Surrogate-model predictions

crystal & space group & system & functional & remark & result \\
\hline
bixbyite yttrium(III) oxide & - & interstitial vanadium diffusion, +3 charge state & estimated r²SCAN & - & migration barrier 2 eV \\
crystalline InGaZnO4, with Ga and Zn ordered in rows & - & Y at a site normally held by Zn and La substituting for Zn side by side & ML-HSE06 & - & neutral-state association energy -0.18 eV \\
o-HfO2 & Pca21 & In on Hf's site next to interstitial Be & ML-estimated HSE06 & - & binding energy of the neutral pair 3.52 eV \\
germanium & - & nearest-neighbor pair of substitutional Si on the Ge sublattice and Be replacing a Ge atom & ML-predicted HSE06 & - & binding energy (positive if they attract) (Be_Ge(-2) + Si_Ge(0) → Be_Ge–Si_Ge(-2)) -0.11 eV \\
hexagonal La2O3 & - & mobile interstitial As [+5] & ML-r2SCAN & - & rate-limiting migration barrier 2.07 eV \\
zinc-blende AlAs & - & complex of interstitial Al and a Cu interstitial & ML-estimated HSE06 & - & complex binding energy for total charge +2 0.14 eV \\
wurtzite GaN & - & V_Ga vacancy paired with a vacant Ga site & surrogate HSE06 & - & energy gain upon v_Ga(-2) + v_Ga(-1) → v_Ga–v_Ga(-3) 0.09 eV \\
quartz (SiO2) & P3221 & substitutional Sr on the Si site adjacent to F at a site normally held by O & surrogate HSE06 & - & binding energy, neutral complex from neutral partners 6.49 eV \\
theta-Al2O3 & - & complex formed by a vanadium interstitial and a substitutional F impurity at the O site & estimated hybrid DFT (HSE06) & shallow levels aren't counted & transition level above valence band (+2/+1) 4.36 eV \\
cubic BN & - & 1NN complex of the C_N substitutional defect with Li at a site normally held by B & ML-predicted HSE06 & shallow levels aren't counted & energy of the +3/+2 transition above the valence band top 0.34 eV \\
tetragonal SrTiO3 & - & nearest-neighbour pair of one P atom in place of a host O atom and a single Na interstitial & ML-predicted HSE06 & shallow levels aren't counted & +8/+6 thermodynamic level (from VBM) 1 eV \\
bromellite (BeO) & - & Ge_Be-Zr_Be pair & ML-estimated HSE06 & - & binding energy (positive if they attract) (Ge_Be(0) + Zr_Be(+1) → Ge_Be–Zr_Be(+1)) 1 eV \\